# A fitted model's guesses (not first-principles results)

With ML-r²SCAN, we obtain for triclinic Lu3Ta3Ir3AuO18 [P-1] a shear modulus of 80 GPa.

Calculations on hexagonal Mn4Mo3SeO16 [P63mc] with ML-r2SCAN+U+rVV10 yield a shear modulus of 49 GPa.

With ML-r2SCAN+rVV10, we obtain for Zn3Tl2Se6 [R3] a shear modulus of 18.4 GPa.

Calculations on trigonal Y2SbF3 [P-3m1] with ML-r2SCAN+rVV10 yield a shear modulus of 36.3 GPa.

With ML-r²SCAN, we obtain for Na7Fe7SiAg21Pt [R3m] a shear modulus of 24.4 GPa.

Calculations on FeMn3Al4 [P4/mmm] with ML-r²SCAN yield a shear modulus of 78 GPa.

Calculations on cubic PdInAu [F-43m] with ML-r²SCAN yield a shear modulus of 20.8 GPa.

With ML-r²SCAN, we obtain for Sc3ZrN [P-3m1] a shear modulus of 51 GPa.

With ML-r²SCAN, we obtain for monoclinic Y2PaNi2 [C2/m] a shear modulus of 26.0 GPa.

With ML-r²SCAN, we obtain for orthorhombic BaAu3Al [Immm] a shear modulus of 19.4 GPa.

With ML-r2SCAN+U, we obtain for tetragonal Sr3CuNi2O6 [I-4] a shear modulus of 52 GPa.

Calculations on Sr12Hf6Pt5TiO36 [P4/mmm] with ML-r²SCAN yield a shear modulus of 97 GPa.